Crystal, Method, Remark, "Effective gate work function φ_m,eff [eV]"
"a-ZrO₂ with a ScTa overlayer, with 4.5 interfacial O atoms per nm²", ML-r2SCAN, a learned potential made the glass; this method failed a lab check, 3.53
"a-Al₂O₃ with a Pt₃Ni overlayer, with 7 interfacial O atoms per nm²", ML-r2SCAN, a learned potential made the glass; this method failed a lab check, 6.47
a-Al₂O₃ with a crystalline TaWN₂ overlayer, ML-r2SCAN, a learned potential made the glass; this method failed a lab check, 4.83
a-Al₂O₃ with a largely disordered Ta₃Sr overlayer, ML-r2SCAN, a learned potential made the glass; this method failed a lab check, 3.26
a-Al₂O₃ with a BaMn overlayer, ML-r2SCAN, a learned potential made the glass; this method failed a lab check, 3.28
a-ZrO₂ with a CrTa overlayer, ML-r2SCAN, a learned potential made the glass; this method failed a lab check, 3.96
"a-ZrO₂ with a crystalline Ta₃HfC₄ overlayer, with 7 interfacial O atoms per nm²", ML-r2SCAN, a learned potential made the glass; this method failed a lab check, 3.72
Al3Cu on amorphous ZrO2, ML-r2SCAN, a learned potential made the glass; this method failed a lab check, 3.62